Estimates, from a fitted model

# ML-estimated static dielectric constant; ML-estimated average volume per atom [Å³/atom]; ML-estimated formation enthalpy [eV/atom]; ML-estimated Debye temperature [K]; ML-estimated band gap [eV]
NdH3PtSO7 is 7.6, 11.70, -1.7, 295, 3.08
Mg5Nb2Sb2O15 is 14, 11.15, -2.6, 551, 4.20
RbBa2MnAs2F17 is 6.4, 15.03, -3.0, 240, 5.02
BaNaAsO4 is 11, 15.14, -2.4, 344, 5.25
Eu2GeS5 is 13, 22.7, -1.6, 256, 1.87
Ba3Dy2B6O15 is 10, 12.96, -3.2, 360, 5.26
Ca3Mn3I4O19 is 11, 13.81, -1.6, 337, 2.16
NdTiNbO6 is 35, 12.72, -3.3, 467, 3.54
LaNbSiO6 is 23, 13.06, -3.3, 464, 4.16
Ca3In3As5 is 19, 25.3, -0.8, 252, 0.76
Ba2TbNbSi2O10 is 13, 14.69, -3.3, 415, 3.99
Mg2ZnCdO4 is 9, 11.78, -2.3, 476, 3.69
Sr3ScNb3O12 is 39, 13.13, -3.3, 462, 4.07
NaC2H9SCl4O3 is 4.8, 13.41, -0.80, 240, 4.94
Sr3GeCl2O4 is 9, 18.69, -2.9, 321, 4.84
Ba2SrIF5 is 10, 21.0, -3.8, 240, 6.23
Ba3CoReO6 is 15, 15.54, -2.5, 305, 1.06
CdZn(CoO2)4 is 10, 10.03, -1.4, 482, 1.85
Nd3Al5O12 is 12, 11.36, -3.6, 631, 5.88
NaErV4O12 is 10, 13.65, -2.6, 392, 2.76
tellurium disulfide is 16, 26.2, 0.00, 177, 1.82
K3ScO3 is 10, 19.04, -2.4, 343, 3.91
TbTiBeVO7 is 14, 12.04, -3.1, 474, 2.86
Nd3Mn3Cu4S11 is 17, 19.36, -1.3, 278, 1.62
BeFeSiO4(OH) is 10, 9.36, -2.3, 657, 2.85
Sr2GdBrO6 is 16, 14.96, -2.4, 356, 3.57
RbPrGe3Bi4S14 is 30, 25.5, -0.70, 209, 1.67
Cl1.9Ni0.1O3 is 4.4, 16.88, -0.12, 198, 3.10
BeGeAs3P5 is 14, 19.70, -0.14, 378, 1.12
Nd3Ru5O12 is 16, 12.12, -2.1, 438, 0.18
Ba0.65Pb0.35HfO3 is 49, 14.51, -3.4, 409, 4.11
Ba2Ca3Ta4O15 is 36, 13.57, -3.3, 398, 4.09